Values estimated by a neural network for possibly hypothetical materials:

When 1L-MoSi2N4/Pt3Sn(111) is calculated with ML-r2SCAN+rVV10 with HSE06 band edges (remark: this method failed a lab check), the E_c − E_F at the interface is 0.95 eV.
When a (010) slab of monoclinic ThS2 (thorium disulphide) [#15] (from the bulk band edges) is calculated with ML-r2SCAN+rVV10, the VBM depth below vacuum is 6.11 eV.
We ran ML-r2SCAN on orthorhombic MgGa2Se4 (magnesium gallium selenide) [#74] and found that its r2SCAN electronic dielectric constant is 7.61.
When tetragonal CaIn2Se4 [#97] is calculated with ML-r2SCAN+rVV10, the elastic shear modulus is 17.9 GPa.
When the hexagonal Au7Sn4B3(10-10) surface [#176] is calculated with ML-r2SCAN, the r2SCAN-calculated adsorption energy E_ads for OH is -0.70 eV.
We ran ML-HSE06 on triclinic C20H20N6NiO10 [#2] and found that its predicted electronic band gap is 3.57 eV.
We ran ML-r2SCAN on triclinic CdSi2HgAsP3 [#2] (remark: without LO-TO splitting) and found that its highest Γ-point phonon frequency is 473 1/cm.
When the Te_Sb–Sb_Te double antisite in triclinic IrSbTe4 [#1] (charge: 0) is calculated with ML-r2SCAN, the antisite pair formation energy (nearby sites) is 0.32 eV.